# Learned estimates of DFT results for possibly hypothetical materials (not calculations)

## Cr1 F6 Li1 Pb1 (P-31c)
ML-r2SCAN+U and HSE06 results
electronic polarisability: 10.3 Å³ per formula unit

## Ir1 O6 Rh1 W1 (P321)
ML-HSE results
electronic polarisability: 16.3 Å³ per formula unit

## Ba1 La1 Mn1 P6 Sn1 (P1)
ML-HSE results
electronic polarisability: 40.9 Å³ per formula unit

## H1 Se2 V1 (P6322)
ML-r2SCAN and r2SCAN+rVV10 results
electronic polarisability: 11.4 Å³ per formula unit

## SrB4S6F2 (P-1)
ML-r²SCAN results
electronic polarisability: 28.5 Å³ per formula unit

## Ba1 Cd1 P4 Zn2 (P63/m)
ML-HSE results
electronic polarisability: 30.2 Å³ per formula unit

## Mn3 Mo1 O8 (Cc)
ML-r²SCAN results
electronic polarisability: 22.2 Å³ per formula unit

## Ca3 O6 W1 (P21)
ML-r²SCAN results
electronic polarisability: 15.2 Å³ per formula unit

## Al12 H12 I1 K3 (R-3m)
ML-r²SCAN results
electronic polarisability: 53.4 Å³ per formula unit

## P2 Te3 (R-3m)
ML-r2SCAN and r2SCAN+rVV10 results
electronic polarisability: 28.2 Å³ per formula unit

## stannite Cu2CdGeS4
ML-r²SCAN results
electronic polarisability: 26.7 Å³ per formula unit

## AcAl2AgTeS4 (Cc)
ML-r2SCAN and r2SCAN+rVV10 results
electronic polarisability: 33.6 Å³ per formula unit